K1 Pt1 Sn1 in Pnma, orthorhombic by ML-r²SCAN => bulk modulus K 54 GPa
Ca2 Te4 Zr1 in Pbam, orthorhombic by ML-r²SCAN => bulk modulus K 37.2 GPa
Al1 Ca1 Pt1 in Imma, orthorhombic by ML-r²SCAN => bulk modulus K 101 GPa
Sc3Ca3N5 in C2/m by ML-r²SCAN => bulk modulus K 104 GPa
Fe6 La1 Sb4 in P-6m2, hexagonal by ML-r²SCAN => bulk modulus K 83 GPa
ScY3(TlO3)4 in R32 by ML-r²SCAN+rVV10 => bulk modulus K 145 GPa
SrIn2Ge2As2 in R-3m by ML-r²SCAN+rVV10 => bulk modulus K 57 GPa
CaInSnBi in Pmmm by ML-r²SCAN+rVV10 => bulk modulus K 47.4 GPa
InAl2TiO6 in R32 by ML-r²SCAN => bulk modulus K 211 GPa
Hf12 Mg3 N12 P4 Y1 in Im-3m, cubic by ML-r²SCAN => bulk modulus K 212 GPa
Cu1 Te5 Y5 in R-3m, rhombohedral by ML-r²SCAN => bulk modulus K 57 GPa
C11H13ON4Cl in P1, triclinic by ML-r²SCAN+rVV10 => bulk modulus K 12.7 GPa
Li2NiZr3O8 in P4332 by ML-r²SCAN+U => bulk modulus K 113 GPa
In1 Ir3 Mn3 Pd1 Ta4 Zn4 in F-43m, cubic by ML-r²SCAN => bulk modulus K 189 GPa
Sc5BiTe5 in C2/m by ML-r²SCAN => bulk modulus K 55 GPa
Pd12ZnPt3 in P4/mmm by ML-r²SCAN => bulk modulus K 196 GPa
Ge3 P4 in P-43m, cubic by ML-r²SCAN+rVV10 => bulk modulus K 66 GPa
LiMgAl3H12 in P-421m by ML-r²SCAN => bulk modulus K 22.3 GPa
Al2 Sn1 Ta6 in C2/m, monoclinic by ML-r²SCAN => bulk modulus K 179 GPa
Pt4 Rb3 Si4 in I-43m, cubic by ML-r²SCAN => bulk modulus K 89 GPa
Be1 Ca3 Se4 in I-42m, tetragonal by ML-r²SCAN+rVV10 => bulk modulus K 44.1 GPa
Ac1 O15 Ta3 W2 in P4, tetragonal by ML-r²SCAN+rVV10 => bulk modulus K 111 GPa
SrCaTiNbO6 in F-43m by ML-r²SCAN+U => bulk modulus K 185 GPa
Ag3 Au23 Mg1 Pd9 in P4/mmm, tetragonal by ML-r²SCAN => bulk modulus K 156 GPa
Cu2 In3 Sr3 in C2/m, monoclinic by ML-r²SCAN => bulk modulus K 36.1 GPa
Hf2VC2 in C2/c by ML-GGA-PBEsol => bulk modulus K 202 GPa
TiRu4Al in F-43m by ML-r²SCAN => bulk modulus K 239 GPa
In1 Ni1 Zr1 in P-62m, hexagonal by ML-GGA-PBEsol => bulk modulus K 140 GPa
C2 Hf2 Ta1 Te1 in P63/mmc, hexagonal by ML-r²SCAN => bulk modulus K 187 GPa
ScAu4 in I4/m by ML-r²SCAN => bulk modulus K 144 GPa
Ca1 Ga1 Rh1 Zn2 in Imm2, orthorhombic by ML-r²SCAN => bulk modulus K 81 GPa
Ba2 Ge5 Sm3 in R-3m, rhombohedral by ML-r²SCAN => bulk modulus K 55 GPa